Estimates, from a fitted model

Columns: ML-estimated Debye temperature [K]; ML-estimated tensile modulus [GPa]; ML-estimated thermal conductivity k [W/(m K)]
InSb₀.₂₁P₀.₇₉, 270, 76, 9.2
SrSi3Ru, 380, 140, 14.2
Lu₂₆Bi₉Ru₈, 180, 90, 3.36
BaSr₂TeO₅, 300, 80, 1.12
LaGe₂Rh₂, 310, 160, 18.1
ScPd₂In, 270, 120, 25.0
BiAg₂, 160, 58, 21.9
SrSnP₂, 270, 59, 2.88
Mn₃SiHg, 340, 150, 7.8
SiTa₅B₂ (space group I4/mcm), 430, 410, 29.0
MgBa0.4Co5.6P4, 480, 220, 7.4
Pr₃Pt₇, 240, 160, 15.7
Li3LaZr6S5, 350, 130, 9.3
MgAg₁.₃₀₂Cu₀.₅₅₈P₂, 280, 90, 1.27
HoPrGe, 240, 90, 4.19
Sr₈Rh₁₅.₀₃Si₃₀.₉₇, 400, 160, 11.7
VPbSe₂, 170, 61, 1.37
CaNi₂Ge₂, 320, 100, 26.2
CaIn₀.₁₅NiP₁.₈₅Rh, 350, 160, 8.8
Ba₃Nd₂In₄O₁₂, 380, 150, 2.38
SrZn₂Bi₂, 180, 42, 1.86
KMgSn, 220, 32, 1.70
BaIr2Ag2, 180, 100, 16.3
NaGaS₂O₆, 380, 60, 2.45